Neural-network predictions for known or invented materials (not first-principles results)

We ran ML-r2SCAN with HSE06 band edges on a Rh dopant on a Zn site in ZnMg₃S₄ (P-43m, cubic) (at the chemical potential limit most favorable to the defect) (remark: further charges may be stable) and found that its formation energy (E_F = E_g/2) is 1.67 eV. When a Si dopant on an Al site in Al₂La₄O₉ (P2₁/c, monoclinic) (at the chemical potential limit most favorable to the defect) is calculated with ML-r2SCAN with HSE06 band edges (remark: further charges may be stable), the formation energy (E_F = E_g/2) is -1.35 eV. When a Pb dopant on a Zr site in Zr₂SrBaO₆ (Pm-3n, cubic) (at the chemical potential limit most favorable to the defect) is calculated with ML-r2SCAN with HSE06 band edges (remark: further charges may be stable), the formation energy (E_F = E_g/2) is 0.85 eV. We ran ML-r2SCAN with HSE06 band edges on interstitial Li in Lu6WO12 (R-3) (in the growth that favours it most) (remark: further charges may be stable) and found that its formation energy (E_F = E_g/2) is -0.02 eV.